Machine-learning estimates, not calculations

Q: What does ML-HSE06 give for the S_C substitutional defect adjacent to Cl occupying one Si site in 4H-SiC?
A: The binding energy of the neutral pair is 3.35 eV.